Estimates, from a fitted model

Each compound, then its ML-estimated band gap [eV]
BaCdSnS0.3Se3.7 = 2.22
Bi2Mo0.89W0.11O6 (Pca21) = 2.56
Lu0.52Tb0.48VO4 (I41/amd) = 3.58
RbNB2O6 = 4.12
Rb2ZrCl4F2 = 5.08
Be0.94Cd0.06S = 4.23
La2HoTe4Br = 1.08
KScSi2S6 = 2.74